Machine-learning estimates, not calculations

C (Fd-3m), vacancy of C next to interstitial Cl | ML-HSE06 hybrid DFT | binding energy Eb for V_C′ + Cl_i^× → (V_C-Cl_i)′ (isolated defects minus complex): 7.7 eV
theta-Al2O3, Ca_Al-S_O complex | estimated HSE06 hybrid DFT | binding energy Eb for Ca_Al^• + S_O^••• → (Ca_Al-S_O)^•••• (isolated defects minus complex): 3.06 eV
cubic In2O3, Ca_In-Ga_In complex | ML-estimated HSE06 hybrid DFT | binding energy Eb for Ca_In^• + Ga_In^× → (Ca_In-Ga_In)^• (isolated defects minus complex): 0.43 eV
rhombohedral LaAlO3 (R-3c), Nb_Al-O_i complex | estimated HSE06 hybrid DFT | binding energy Eb for Nb_Al^•• + O_i′′ → (Nb_Al-O_i)^× (isolated defects minus complex): 1.56 eV
Si, Fe_Si-Te_Si complex | estimated HSE06 hybrid DFT | binding energy Eb for Fe_Si^× + Te_Si^× → (Fe_Si-Te_Si)^× (isolated defects minus complex): 0.84 eV
monoclinic InGaZnO4 (P2/m), H_i-N_i complex, ordered alloy structure | ML-estimated HSE06 hybrid DFT | binding energy Eb for H_i^• + N_i′ → (H_i-N_i)^× (isolated defects minus complex): 1.48 eV
HfO2 (Pca21), La on Hf's site next to W on Hf's site | ML-predicted HSE06 hybrid DFT | binding energy Eb for La_Hf′ + W_Hf^× → (La_Hf-W_Hf)′ (isolated defects minus complex): 0.15 eV
zinc-blende SiGe (F-43m), Al on Si's site next to As on Si's site, an ordered alloy | ML-estimated HSE06 hybrid DFT | binding energy Eb for Al_Si′ + As_Si^• → (Al_Si-As_Si)^× (isolated defects minus complex): 0.3 eV
zircon-type HfSiO4, Ta_Hf-V_Hf complex | surrogate HSE06 hybrid DFT | binding energy Eb for Ta_Hf^• + V_Hf^× → (Ta_Hf-V_Hf)^• (isolated defects minus complex): 0.24 eV
zinc-blende GaSb (F-43m), Ga on Sb's site next to Mg on Ga's site | surrogate HSE06 hybrid DFT | binding energy Eb for neutral defects (isolated defects minus complex): 0.42 eV
4H-SiC, Be_C-S_C complex | ML-HSE06 hybrid DFT | binding energy Eb for Be_C′ + S_C^•• → (Be_C-S_C)^• (isolated defects minus complex): 1.29 eV
wurtzite AlN (P63mc), Si on N's site next to interstitial K | ML-predicted HSE06 hybrid DFT | binding energy Eb for neutral defects (isolated defects minus complex): 4.03 eV
rutile GeO2, Cu_Ge-N_O complex | ML-estimated HSE06 hybrid DFT | binding energy Eb for Cu_Ge′′ + N_O′ → (Cu_Ge-N_O)′′′ (isolated defects minus complex): 0.05 eV
monoclinic ZrO2 (P21/c), Sr on Zr's site next to a vacancy of Zr | ML-HSE06 hybrid DFT | binding energy Eb for Sr_Zr^× + V_Zr^× → (Sr_Zr-V_Zr)^× (isolated defects minus complex): 1.67 eV
α-SnO (P4/nmm), Al_Sn-Fe_Sn complex | ML-HSE06 hybrid DFT | binding energy Eb for Al_Sn′ + Fe_Sn^• → (Al_Sn-Fe_Sn)^× (isolated defects minus complex): 0.31 eV
GaN, Ge_Ga-Y_Ga complex | ML-HSE06 hybrid DFT | binding energy Eb for Fermi energy at mid-gap (isolated defects minus complex): 0.06 eV
alpha-quartz SiO2 (P3_221), Sc_Si-Zn_Si complex | ML-predicted HSE06 hybrid DFT | binding energy Eb for Sc_Si′ + Zn_Si′ → (Sc_Si-Zn_Si)′′ (isolated defects minus complex): -0.17 eV
cubic Sc2O3 (Ia-3), Mo_Sc-Zn_Sc complex | ML-HSE06 hybrid DFT | binding energy Eb for Mo_Sc^••• + Zn_Sc^× → (Mo_Sc-Zn_Sc)^••• (isolated defects minus complex): 0.37 eV
rutile SnO2 (P42/mnm), Mn on Sn's site next to Sb on Sn's site | estimated HSE06 hybrid DFT | binding energy Eb for Mn_Sn^•• + Sb_Sn^• → (Mn_Sn-Sb_Sn)^••• (isolated defects minus complex): -0.62 eV
diamond-cubic Ge (Fd-3m), Bi on Ge's site next to Pd on Ge's site | ML-estimated HSE06 hybrid DFT | binding energy Eb for Fermi energy at mid-gap (isolated defects minus complex): 0.49 eV
CuAu-I ordered InGaAs2 (P-4m2), Nb on Ga's site next to a vacancy of As, an ordered alloy | surrogate HSE06 hybrid DFT | binding energy Eb for neutral defects (isolated defects minus complex): 0.5 eV
sinoite (Si2N2O), Cl_N-Mg_Si complex | surrogate HSE06 hybrid DFT | binding energy Eb for Fermi energy at the valence band edge (isolated defects minus complex): 1.4 eV
wurtzite ZnO (P63mc), Ga on O's site next to La on Zn's site | ML-estimated HSE06 hybrid DFT | binding energy Eb for Ga_O^••• + La_Zn^• → (Ga_O-La_Zn)^•••• (isolated defects minus complex): -0.92 eV
monoclinic ordered Hf0.5Zr0.5O2 (Pc), B_Hf-Fe_Hf complex, ordered alloy structure | estimated HSE06 hybrid DFT | binding energy Eb for Fermi level at the host's own trapped hole's level (isolated defects minus complex): 0.34 eV